Estimates, from a fitted model

ML-estimated band gap E_g [eV]:
CsFeI$_3$ 2.38
Cd$_2$Si 0.51
O3P0.04RbV0.96 2.94
Ca$_2$CoNb$_{0.7}$Ta$_{0.3}$O$_6$ 1.92
EuHgSiSe$_4$ 2.16
W$_{0.88}$Mo$_{0.12}$O$_3$ 2.70
Bi$_2$Te$_{2.99}$Se$_{0.01}$ 0.17
In0.06TeSn0.94 0.26